Ti2 Zn1 (Cmcm) by ML-r²SCAN => luminous transmittance T_lum for a 10 nm thin film 19.7 %
Al1 Cr3 (Cmmm) by ML-r²SCAN => luminous transmittance T_lum for a 10 nm thin film 20.1 %
As3 Ga1 La2 Sr4 (Cm) by ML-r²SCAN => luminous transmittance T_lum for a 10 nm thin film 48.8 %
Cu4 La1 Zn2 (I4/mmm) by ML-r²SCAN => luminous transmittance T_lum for a 10 nm thin film 23.7 %
Bi3 Mg2 Sr2 (Cmcm) by ML-r²SCAN => luminous transmittance T_lum for a 10 nm thin film 29.5 %
Ca2 Pd1 Zn1 (P21/m) by ML-r²SCAN => luminous transmittance T_lum for a 10 nm thin film 42.2 %
Cr1 Ga2 Pt1 Sc2 Zn15 (P4/mmm) by ML-r²SCAN => luminous transmittance T_lum for a 10 nm thin film 18.4 %
Ag1 Al1 Mg2 Zn1 (P21/m) by ML-r²SCAN => luminous transmittance T_lum for a 10 nm thin film 13.2 %